In place of calculations or measurements, all entries below give a machine-learned model's estimate of what the named method would yield. Some random noise has been added.

Note on a substitutional Sb atom where Fe3Si meets Si(111) (remark: an idealized interface): segregation energy (final minus initial energy as the dopant leaves the semiconductor interior for the best interface site) with ML-predicted r2SCAN is -0.8 eV.
Property: film-substrate work of separation (including relaxation, with the impurity remaining on the surface where it is more stable); system: a film of Nb(110) on anti-CdI2-type Ta2C(0001) with 1.2e15 atoms/cm² of O at the interface (remark: this method has passed no lab check, and failed one on pairs that react); ML-predicted r2SCAN+rVV10 value: 2.06 J/m2.
What does ML-predicted HSE06 give for the neutral-pair binding energy (positive when the pair is more stable than its separate neutral parts) of BAs (F-43m) with P occupying one B site sitting right next to an empty B lattice site? 2.24 eV.
The ML-predicted HSE06 number for the complex binding energy (sum of the two neutral formation energies minus that of the neutral pair) of a complex of a single Zr interstitial and the Ag_i defect at nearest-neighbour separation in SiGe, ordered as zinc blende (the real alloy is random) is about 1.1 eV.
